Predictions of a model fitted to DFT for known or invented materials (not simulated directly):

Crystal & Symmetry & Theory & Result \\
\hline
cubic CoTcF6 & Fm-3m & ML-r2SCAN & estimated least direct gap 1.86 eV \\
La14Cr3Ni45Sn12Ir6 & F-43m & ML-r2SCAN & formation energy with spin-orbit coupling -0.35 eV/atom \\
tetragonal Sr7Ni4Si13 & P4/m & ML-r2SCAN & reflectance (633 nm) 48.1 % \\
triclinic Ra2MgSi2O7 & P1 & ML-r2SCAN & transverse sound speed 2.49 km/s \\
monoclinic InPSe2S2 (100) surface & C2 & ML-r²SCAN+rVV10 & estimated gap at face 1.95 eV \\
Sc4Ni13Cs4 & Cmmm & ML-r2SCAN & permittivity at 633 nm (ε1) -1.8 \\
InSeCN & Pnma & ML-r²SCAN+rVV10 shifted to the HSE06 gap & refractive index at 589 nm (along c) 2.52 \\
Cs2La2CeS6 & C2/m & ML-HSE06 & estimated least direct gap 2.62 eV \\
triclinic Tl16WMo7O32 & P1 & ML-r2SCAN & magnetisation 0.008 T \\
cubic YTi3Mn6V2Rh4 & Fm-3m & ML-r2SCAN & cohesive energy 4.69 eV/atom \\
monoclinic AgHoW2O8 & P2/c & ML-r2SCAN & elastic constant (C13) 91 GPa \\
trigonal TlInSiF6 & P3m1 & ML-r2SCAN & isochoric specific heat at 298 K 0.393 J/(g K) \\